Within ML-r²SCAN, a single sulfur impurity atom in Pt is found to have a dissolution energy from the elemental solute of 1.76 eV.
A dilute Al solute in Ti [P63/mmc] was studied in ML-r²SCAN, where its dissolution energy from the elemental solute equals -1.01 eV.
A dilute S solute in La [Fm-3m] was studied in ML-r²SCAN, where its dissolution energy from the elemental solute equals -2.82 eV.
A single zinc impurity atom in body-centered tetragonal In was studied in ML-r²SCAN, where its dissolution energy from the elemental solute equals 0.41 eV.
A dilute P solute in Ga [Fm-3m] was studied in ML-r²SCAN, where its dissolution energy from the elemental solute equals 0.72 eV.
Within ML-r²SCAN, a dilute Nb solute in W [Pm-3n] is found to have a dissolution energy from the elemental solute of 0.05 eV.
Within ML-r²SCAN, a single silicon impurity atom in alpha-Cr is found to have a dissolution energy from the elemental solute of -0.51 eV.